Rough figures, taken from calculations and perturbed at random

* crystalline InGaZnO4, with Ga and Zn ordered in rows, complex of a vacancy on the In sublattice and substitutional Al on the Zn site at nearest-neighbour separation: approximate HSE06 (remark: Al_Zn–v_In(+1) can rearrange into a lower defect; the host may rearrange around Al_Zn–v_In(+1); Al_Zn–v_In can rearrange into a lower defect) transition level below conduction band (+1/-1) 1.84 eV
* wurtzite GaN, nearest-neighbor pair of substitutional cadmium on the gallium sublattice and substitutional boron on the gallium sublattice: approximate HSE06 E_B (neutral) 0.33 eV
* sapphire (Al2O3), Mg_Al substitution next to Si in place of one Al atom: approximate HSE06 binding energy of the 0 complex 0.72 eV
* C-type Y2O3, Ge at a site normally held by Y next to Al on the Y sublattice: approximate HSE06 (remark: some electrons of Al_Y–Ge_Y(-3) may be the host's own) thermodynamic charge transition level (-1/-3) from the valence band 5.64 eV
* β-Ga2O3, Hf on Ga's site next to interstitial O: approximate HSE06 pair binding energy (Hf_Ga(+1) + O_i(0) → Hf_Ga–O_i(+1)) 0.22 eV
* monoclinic ZrO2, C atom occupying an O site paired with N in place of one O atom: approximate HSE06 (remark: a level of C_O–N_O may be missing) +1/-3 thermodynamic level below the CBM 1.99 eV
* α-quartz SiO2, Mg_Si substitution beside substitutional fluorine on the oxygen sublattice: approximate HSE06 (remark: the host may rearrange around F_O–Mg_Si(+2); the host may rearrange around Mg_Si(+1); a lower state of Mg_Si(+1) may be missing) energy lowering upon pairing, F_O(+1) + Mg_Si(+1) → F_O–Mg_Si(+2) 1.57 eV
* silicon, extra H atom between lattice sites paired with the Ag_Si substitutional defect at nearest-neighbour distance: approximate HSE06 complex binding energy for total charge +1 0.69 eV
* 4H-SiC (P63mc), complex of Mg substituting for Si and a C interstitial: approximate HSE06 (remark: Mg_Si–C_i can rearrange into a lower defect) position of the -1/-2 level above the VBM 2.51 eV
* bixbyite Sc2O3, +1 state of Br_int: approximate r2SCAN rate-limiting migration barrier (in all three dimensions) 1.49 eV
* Hf0.5Zr0.5O2 in hafnia's polar orthorhombic form, with Hf and Zr in alternate (001) planes, empty O lattice site next to the La-on-Hf substitution: approximate HSE06 binding energy at E_F = mid-gap 1.09 eV
* monoclinic HfO2 (P21/c), Nb substituting for Hf as a nearest neighbour of the N_i defect: approximate HSE06 (remark: Nb_Hf–N_i(-2) can rearrange into a lower defect; Nb_Hf–N_i can rearrange into a lower defect) distance of the 0/-2 level below the conduction band 3.03 eV
* wurtzite AlN, complex of O in place of one N atom and Zr replacing an Al atom: approximate HSE06 -1/-2 thermodynamic level (from VBM) 4.73 eV
* cubic BN, C on the N sublattice adjacent to substitutional O on the N site: approximate HSE06 neutral complex dissociation energy 5.18 eV
* rhombohedral LaAlO3 (R-3c), vacancy on the Al sublattice and N on the O sublattice on neighbouring sites: approximate HSE06 (remark: N_O–v_Al(+5) may not be converged; the host may rearrange around N_O–v_Al(+4)) transition level above valence band (+5/+4) 0.54 eV
* bulk 2H-WS2, vacancy of W next to interstitial H: approximate HSE06 (remark: v_W(-3) may not be converged) complex binding energy with E_F at the conduction band's bottom 1.53 eV